Predictions of a model fitted to DFT for possibly hypothetical materials (not calculations):

ML-r²SCAN+rVV10 gives ThSnPSeI in Pmmn, orthorhombic (temperature: 300) an average lattice thermal conductivity κL at room temperature without isotope scattering (Boltzmann transport equation, r2SCAN) of 2.2 W/(m·K).
ML-DFT (r2SCAN) gives Al2GeTe in P-4m2 (temperature: 300) an average lattice thermal conductivity κL at room temperature without isotope scattering (Boltzmann transport equation, r2SCAN) of 36 W/(m·K).
ML-DFT (r2SCAN) predicts that Sr4RhTaO8 in Cmmm, orthorhombic (temp. 300 K) has an isotopically pure lattice thermal conductivity of 3.0 W/(m·K).
ML-r²SCAN+rVV10 predicts that BiSb3Se6 in Cm, monoclinic (temp. 300 K) has an isotopically pure lattice thermal conductivity of 1.1 W/(m·K).
ML-DFT (r2SCAN) predicts that CaSF in I4/mmm, tetragonal (temp. 300 K) has an isotopically pure lattice thermal conductivity of 4 W/(m·K).
ML-r²SCAN+U predicts that Ni2MnSbO6 in P1, triclinic (temp. 300 K) has an isotopically pure lattice thermal conductivity of 11 W/(m·K).
ML-DFT (r2SCAN) gives Ga4P3N in P-43m, cubic (temp. 300 K) an isotopically pure lattice thermal conductivity of 46 W/(m·K).
ML-DFT (r2SCAN) predicts that SrTiTeO6 in P312 (at 300 K) has an isotopically pure lattice thermal conductivity of 6 W/(m·K).
ML-DFT (r2SCAN) gives Si3As4 in Pnma, orthorhombic (temperature: 300) an average lattice thermal conductivity κL at room temperature without isotope scattering (Boltzmann transport equation, r2SCAN) of 17 W/(m·K).
ML-r²SCAN+rVV10 predicts that Au2SeS4 in P21/m, monoclinic (temp. 300 K) has an isotopically pure lattice thermal conductivity of 5 W/(m·K).
ML-r²SCAN+rVV10 predicts that Y6Tl2S8O3 in Pc, monoclinic (temp. 300 K) has an isotopically pure lattice thermal conductivity of 0.9 W/(m·K).
ML-r²SCAN+rVV10 predicts that Rb4SnGeSe6 in P1, triclinic (temp. 300 K) has an isotopically pure lattice thermal conductivity of 0.30 W/(m·K).
ML-r²SCAN+rVV10 predicts that PtSnSe in Pbca, orthorhombic (temp. 300 K) has an isotopically pure lattice thermal conductivity of 10 W/(m·K).
ML-DFT (r2SCAN) predicts that Sr2OS in Pmmn has an average lattice thermal conductivity κL at room temperature without isotope scattering (Boltzmann transport equation, r2SCAN) of 5 W/(m·K).
ML-DFT (r2SCAN) gives ZrGe7F32 in I-43m, cubic (temp. 300 K) an isotopically pure lattice thermal conductivity of 0.8 W/(m·K).
ML-DFT (r2SCAN) predicts that AgInO2 in I-42d (at 300 K) has an isotopically pure lattice thermal conductivity of 0.9 W/(m·K).